Machine-learning estimates, not calculations

ML-predicted r²SCAN+rVV10 predicts that the cubic Ni3Ge (110)/trigonal SiO2 (10-10) interface (remark: this method failed a lab check: work of separation) has an interface separation energy of 2.5 J/m^2.

ML-predicted r²SCAN+rVV10 gives the cubic CsHgF3 (110)/tetragonal MgF2 (110) interface an interface separation energy of 1.1 J/m^2.